Machine-learning estimates, not calculations

[ML-predicted HSE06] 4H-SiC in P63mc, Sc on C's site next to interstitial H (remark: shallow levels aren't counted): transition level above valence band (0/-1) = 2.66 eV
[surrogate HSE06] hafnium oxide HfO₂ in Pca2₁, Hf interstitial paired with Hf-site Re (Hfᵢ–Re_Hf) (remark: shallow levels aren't counted): transition level above valence band (-2/-3) = 5.29 eV